Worth remembering: Zn4B6PdW20 has an ML-estimated average atomic volume of 13.4 Å³.
Room-temperature ML-estimated bulk modulus of Hf2FeOs5B1.8Si0.2 [P4/mbm]: 310 gigapascals